cubic BaNbF7 in Pa-3 by ML-r²SCAN => CBM effective mass 26 m0
indium hafnium silicon oxide glass (Hf/(In+Hf+Si) = 0.19, Si/(In+Hf+Si) = 0.13) by ML-r2SCAN+rVV10 (remark: a learned potential made the glass) => formation energy E_f -2.4 eV/atom